README: all listed values are machine-learned estimates of what the stated method would give and should not be cited as calculations or measurements. Some random noise has been added.

With the estimated r2SCAN functional, the relaxed separation work for the Bi(0001)/ZrO2(001) (baddeleyite structure) interface after the addition of Cl at an areal density of 12.1 nm^-2 (remark: not checked against measurements) works out to 0.0 J/m2.
For the full dissociation energy (cost of separating the cluster into a vacancy and individual dopants, all neutral) of a vacant site bordered by one N and two C in substitutional positions in germanium, estimated HSE06 yields 2.4 eV.
Based on estimated r2SCAN+rVV10, the relaxed work of separation for the Rh(111)/Ti-ended 312 MAX-type Ti3SiC2(0001) boundary decorated with 1.4e15 Ti atoms per square centimetre (remark: this method has passed no lab check, and failed one on pairs that react) is estimated at 4.6 J/m2.
For the interstitial trapping energy for a single O interstitial trapped by a monovacancy with one Be substituted in its first shell in Si (Fd-3m) (remark: all defects neutral), the estimated HSE06 value is 2.4 eV.
The short answer is that the estimated HSE06 pair binding energy (neutral charge states, negative if unbound) for vanadium at an interstitial site as a nearest neighbour of Hf occupying one Ge site in germanium is 1.4 eV.
[estimated HSE06] The binding energy (separated minus paired, all defects neutral) for a pair of adjacent defects in SiGe comprising Mn substituting for Ge and the Ta-on-Si substitution is about 2.7 eV.
In the estimated r2SCAN description of Mg(0001) on W-ended CuAl2-type W2B(001) with F at 0.55 monolayer coverage where the two meet (remark: not checked against measurements), the relaxed film-substrate work of separation is 2.52 J/m².
For the Cr(110)/TiN(110) (rock salt structure) stack with an amount of N equivalent to 0.75 ML between the layers (remark: not checked against measurements), estimated r2SCAN gives the interfacial work of separation (both surfaces relaxed, impurity retained by the one that binds it more strongly) as 2.6 J/m2.
According to estimated HSE06, the pair binding energy (neutral charge states, negative if unbound) for the Nb interstitial next to the Si-on-O substitution in Sc2O3 (Ia-3) equals 4.0 eV.
